Estimated by a model fitted to DFT

| crystal | method | remark | ideal work of separation [J m⁻²] |
|---|---|---|---|
| ScPt₃(110) on top of MgAu(110) | estimated r2SCAN+rVV10 | - | 3.31 |
| Pt3Sn(111) on V-ended V2AlC(0001) (211 MAX structure) | estimated r2SCAN+rVV10 | this method has passed no lab check, and failed one on pairs that react | 4.92 |
| AlAs(111)A on top of SrZn₂P₂(0001) | estimated r2SCAN+rVV10 | - | 1.33 |
| Al(001) bonded to HfGeO₄(001) (scheelite structure) | estimated r2SCAN+rVV10 | this method failed a lab check: a work of adhesion's change between two substrates | 1.53 |
| β-W(100) on top of Pb(110) | estimated r2SCAN+rVV10 | - | 2.64 |
| P63/mcm Zr5Ge3(10-10) on Fm-3m Pd(100) | estimated r2SCAN+rVV10 | - | 4.96 |
| Pb(111) on top of SrTiO₃(100) | estimated r2SCAN+rVV10 | this method failed a lab check: work of separation | 0.59 |
| Au(111) on top of cubic La(111) | estimated r2SCAN+rVV10 | - | 2.93 |